## ScNi2Al5 (I4/mmm)
ML-r2SCAN results
E_coh (SOC): 4.45 eV atom⁻¹

## CaCuGa (P63mc)
ML-r2SCAN results
E_coh (SOC): 3.27 eV atom⁻¹

## Fe2IrS8 (C2/m)
ML-r2SCAN results
E_coh (SOC): 3.87 eV atom⁻¹

## GaIrPdIn (F-43m)
ML-r2SCAN results
E_coh (SOC): 4.28 eV atom⁻¹

## Zr13InGe2Te (C2/m)
ML-r2SCAN results
E_coh (SOC): 5.36 eV atom⁻¹

## BaTa2O3(PO4)2 (R-3m)
ML-r2SCAN results
E_coh (SOC): 6.43 eV atom⁻¹

## MgPdIrO6 (P-31c)
ML-r2SCAN results
E_coh (SOC): 4.34 eV atom⁻¹

## Zr12CuAl3 (P4/mmm)
ML-r2SCAN results
E_coh (SOC): 5.32 eV atom⁻¹